| compound | space group | functional | formation energy [eV/atom] |
|---|---|---|---|
| TiAl2CdO6 | P21/c | ML-hybrid DFT (HSE06) | -2.73 |
| La₅VGe₃Te₂O₄ | I4/m, #87 | ML-DFT (PBEsol) | -2.12 |